Estimates, from a fitted model

# ML-estimated thermal conductivity [W/(m K)]; ML-estimated Debye temperature θ_D [kelvin]; ML-estimated bulk modulus [gigapascals]
F1 Sb3: 3.23, 200, 41
In0.9Ga0.1Sb0.3P0.7: 5.4, 270, 63
As1 In1 Y1: 11.9, 230, 62
Ba0.68Sr0.32F2: 3.11, 300, 59
Ag2 Be1 Cs2 Se6 Zn3: 0.459, 180, 32
Dy3 Ga5 O15 W1: 2.20, 440, 160
Ge1 K8 Sb4: 0.76, 170, 17
Tb2Ru2O7 (terbium ruthenate): 3.93, 480, 200
Bi1 Cs1 Mg1 (P4/nmm): 1.95, 160, 18
Nd0.1Dy0.9: 7.7, 170, 40
Cl7 H10 Si2 Tb6: 1.60, 300, 51
Bi18 Sr21 Zn4: 0.83, 170, 36
HgS4O10: 1.49, 210, 18
Cu3NbS3.76Se0.24: 3.37, 290, 44
Co1 Ge1 Mn1 S4 (Pnma): 1.80, 320, 59
Li1 Lu1 O8 Te2 (C2/c): 3.17, 390, 110
TiNiPt0.05Sn0.95: 7.8, 410, 130
C0.5Ga0.5: 22.4, 540, 130
Al4 Ba1 O7: 3.57, 520, 110
Lu1 Na1 O8 W3: 4.33, 400, 170
BeAl1.99Cr0.01O4: 31.2, 1100, 250
La2NaMoO6 (P21/c): 2.08, 390, 100
Cu1 Fe2 S4: 3.92, 340, 90
Be1 Ge1 P2: 56, 550, 90